Calculated results with some random noise added

crystal & symmetry & system & method & remark & result \\
\hline
4H-SiC & P63mc & substitutional Ge on the Si site adjacent to an interstitial C atom & approximate HSE06 & - & -1/-2 ionization level above the VBM 3.15 eV \\
m-HfO2 & - & N substituting for O next to S replacing an O atom & approximate HSE06 & a level of N_O–S_O may be missing & transition level for +1/-1 relative to the VBM 2.34 eV \\
wurtzite BeO & P63mc & Be vacancy beside Li on the Be site & approximate HSE06 & Li_Be–v_Be can rearrange into a lower defect & 0/-1 level, VBM-referenced 1.7 eV \\
theta-Al2O3 & - & complex of Hf on the Al sublattice and a vacancy left by a missing Al atom at nearest-neighbour separation & approximate HSE06 & at or just beyond a band edge in HSE06 & position of the -2/-3 level above the VBM 6.98 eV \\
Hf0.5Zr0.5O2 in hafnia's polar orthorhombic form, with Hf and Zr in alternate (001) planes & - & V_Hf-H_i complex & approximate HSE06 & the host may rearrange around v_Hf–H_i(+2); a lower state of v_Hf–H_i(+2) may be missing; the host may rearrange around v_Hf–H_i(+1) & transition level above valence band (+2/+1) 0.5 eV \\
orthorhombic Si2N2O & - & O on N's site next to a vacancy of N & approximate HSE06 & O_N–v_N(-4) may not be converged; at or just beyond a band edge in HSE06 & location of ε(-2/-4) above the valence band edge 7.13 eV \\
wurtzite GaN & - & Ge atom occupying a Ga site paired with a Ga vacancy & approximate HSE06 & - & ε(0/-1) − E_V 1.14 eV \\
hexagonal BN & - & C on B's site next to N on B's site & approximate HSE06 & - & ε(+2/+1) referenced to the valence band edge 0.3 eV \\